Predictions of a model fitted to DFT for possibly hypothetical materials

rhombohedral Fr<sub>2</sub>Pb(SeO<sub>4</sub>)<sub>2</sub> (R-3m); ML-r2SCAN+rVV10; mean electron effective mass: 0.61 m_e
HfFe2B2 (Fddd); ML-r2SCAN; shear modulus: 107 GPa